## ordered Ga0.75Al0.25N (No. 8), N vacancy (V(N))
ML-HSE results
remark: further charges may be stable
transition level ε(+/0) measured from the VBM: 3.3 eV

## Cu1 Ga2 Zr6(20-21) (No. 189)
ML-r²SCAN results
surface energy γ: 1.8 J/m^2

## Cs2HgO2 (001) [I4/mmm] deposited on CdSe (10-10) [P6_3mc]
ML-r²SCAN+rVV10 with HSE06 band edges results
valence band discontinuity ΔE_v (positive if higher in the film): 1.1 eV

## As4 O3 S3 (No. 26)
ML-GW (G0W0@r²SCAN) results
predicted energy gap: 2.9 eV

## Cu1 Mo2 O8 Sb1(1 1 0) (No. 15), from the bulk band edges
ML-HSE results
IP: 6.3 eV

## As3 F1 K2 O8 Sn1 (No. 8)
ML-r²SCAN results
E_f: -1.7 eV/atom

## ordered Sr2Br0.125Cl0.875N (No. 160)
ML-r²SCAN+rVV10 results
predicted energy gap: 2.1 eV

## Gd2 Sb4 Sn1 (No. 115)
ML-r²SCAN+rVV10 results
G-modulus: 30 GPa